TiZnCu2 intermetallic [I4/mmm, No. 139] by ML-DFT (r2SCAN) => estimated energy gap 0.00 eV
Ti2V2Mo [C2/m] by ML-DFT (r2SCAN) => estimated energy gap 0.00 eV
Ga4GeOs5Pt2 [Cmm2, No. 35] by ML-DFT (r2SCAN) => estimated energy gap 0.00 eV
francium silver fluoride (Fr3AgF4) [C2/m, No. 12] by ML-DFT (r2SCAN) => estimated energy gap 3.11 eV